Rough figures, taken from calculations and perturbed at random.

Evaluating the (-/3-) charge transition level above the VBM for Hf-site Ga in ordered Hf0.5Zr0.5O2 (Pc, ordered arrangement of the alloy atoms) (remark: some electrons of Ga_Hf(-3) may be the host's own; the host may rearrange around Ga_Hf(-3)) with approximate HSE06 hybrid DFT gives about 5.18 eV.
For Ba on Hf's site next to Y on Hf's site in monoclinic HfO2 (P21/c) (remark: Ba_Hf–Y_Hf(-1) has rearranged away from the named sites; the host may rearrange around Ba_Hf–Y_Hf(-1)), the (-/3-) charge transition level above the VBM at the approximate PBE0 level of theory is 2.36 eV.
The approximate r2SCAN meta-GGA functional places the (+/0) charge transition level above the VBM for Zr on Sc's site next to a vacancy of O in cubic Sc2O3 (Ia-3) at 4.42 eV.
The predicted (4+/2+) charge transition level above the VBM for the O–vacancy complex (O_N–V_N) in aluminium nitride (AlN) (remark: O_N–v_N(+4) may not be converged), using approximate PBE0, is about 0.8 eV.
Approximate HSE06 hybrid DFT puts the (+/-) charge transition level above the VBM for the B–C complex (B_C–C_i) in 4H-carborundum (remark: B_C–C_i(+1) has rearranged away from the named sites) at 2.64 eV.
With approximate r2SCAN meta-GGA, the (+/0) charge transition level above the VBM for Zn on Si's site in diamond cubic Si (Fd-3m) (remark: at or just beyond a band edge in HSE06) is about -0.01 eV.
System: N on O's site next to Sr on Hf's site in monoclinic HfO2 (P21/c) (remark: the host may rearrange around N_O–Sr_Hf(+4); N_O–Sr_Hf(+4) may not be converged); functional: approximate HSE06 hybrid DFT; (4+/3+) charge transition level above the VBM: 0.68 eV.
Modelling the Al–H complex (Al_Si–H_i) in zircon (ZrSiO4) with approximate r2SCAN meta-GGA, one finds that the (0/2-) charge transition level above the VBM is about 4.2 eV.
We report the approximate r2SCAN meta-GGA (2+/+) charge transition level above the VBM for Au on Si's site next to Te on Si's site in diamond cubic Si (Fd-3m) (remark: at or just beyond a band edge in HSE06) as about -0.1 eV.
At the approximate r2SCAN meta-GGA level, the (4+/3+) charge transition level above the VBM for the C–Y complex (C_O–Y_Al) in α-aluminium oxide (remark: C_O–Y_Al(+4) may not be converged; the host may rearrange around C_O–Y_Al(+4)) is 0.97 eV.
The predicted (0/-) charge transition level above the VBM for the Ga–Ti complex (Ga_Zr–Ti_Zr) in monoclinic zirconium oxide, using approximate r2SCAN meta-GGA, is about 0.49 eV.
Approximate PBE0 predicts the (2-/3-) charge transition level above the VBM for Al on B's site next to a vacancy of B in h-BN (P63/mmc) (remark: Al_B–v_B(-2) has rearranged away from the named sites; Al_B–v_B(-3) has rearranged away from the named sites; Al_B–v_B(-3) may not be converged) to be about 5.54 eV.
The approximate HSE06 hybrid DFT prediction for the (+/-) charge transition level above the VBM of the F–O complex (F_O–O_i) in cubic yttrium(III) oxide (remark: the host may rearrange around F_O–O_i(+1); F_O–O_i(-1) has rearranged away from the named sites) is 1.80 eV.
Within the approximate HSE06 hybrid DFT approximation, the (0/-) charge transition level above the VBM for the Al–Ta complex (Al_Hf–Ta_Hf) in baddeleyite-type hafnium dioxide takes the value 4.53 eV.
The approximate r2SCAN meta-GGA functional places the (3+/2+) charge transition level above the VBM for the As–Sn complex (As_Ga–Sn_Ga) in gallium(III) arsenide (GaAs) at about 0.44 eV.
